Estimated by a model fitted to DFT

| Crystal | Space group | System | Functional | Binding energy (positive if they attract) (F_O(+1) + Nb_Hf(0) → F_O–Nb_Hf(+1)) [eV] |
|---|---|---|---|---|
| monoclinic HfO2 | P21/c | F on O's site next to Nb on Hf's site | ML-predicted HSE | 0.04 |